## YAs3O6 [P4332]
ML-r2SCAN meta-GGA results
E_coh per atom: 4.87 eV/atom

## tetragonal PbSnSe [P4/nmm]
ML-r2SCAN+rVV10 results
elastic modulus c44: 13.8 GPa

## trirutile-type lithium hexafluorogermanate
ML-r2SCAN+U shifted to the HSE06 gap results
no(589 nm): 1.42

## monoclinic K3Ra2UO6 [C2/m], (0 2 1) surface, from the bulk band edges
ML-r2SCAN+U results
CBM depth below vacuum: 0.33 eV